| crystal | theory | remark | formation energy [eV/atom] |
|---|---|---|---|
| glassy (Ga2O3)0.439(GeO2)0.561 | ML-r²SCAN+rVV10 | a learned potential made the glass | -1.87 |